ML estimates for materials that may not exist

ML-r2SCAN meta-GGA predicts that Zn2CaBaGe2 in P-3m1, No. 164 has an estimated bandgap of 0.00 eV.